Neural-network predictions (not first-principles results)

[ML-r²SCAN] Sc4TiNi5 in P4/mmm: elastic constant (C66) = 53.3 GPa
[ML-r2SCAN+rVV10] Sr₂SiSe₂S₂ in #11, evaluated at temperature T = 300 K: median free path (heat carriers) = 9.4 nm